Learned estimates of DFT results for real and hypothetical materials.

At the ML-r2SCAN+rVV10 with HSE06 band edges level, Ia-3 Tm2O3(110) on R32 Ga7Te10(01-12) (remark: 4f levels left out) shows a hole barrier from Tm$_2$O$_3$ into Ga$_7$Te$_{10}$ of -2.43 eV.
According to ML-r2SCAN with HSE06 band edges, the point defect Se$_\text{Br}$ in trigonal Pb$_2$(BO$_3$)Br in P321 (remark: further charges may be stable) has a (+/0) level relative to the valence band maximum of 0.94 eV.
According to ML-r2SCAN+U and HSE06, Sc5S2O12 in Pmn21 has a static ε$_r$ of 14.1.
According to ML-r2SCAN+rVV10, the neutral point defect V$_\text{S}$ in orthorhombic BaLaAuTeS$_2$ in Cmcm (sulfur-rich environment) has a ΔE$_f$ of 2.70 eV.